Formula  Symmetry  Theory  Phonon-limited resistivity at 300 K [μΩ cm]
ScNb2N3  P-3m1  ML-GGA-PBEsol  27.5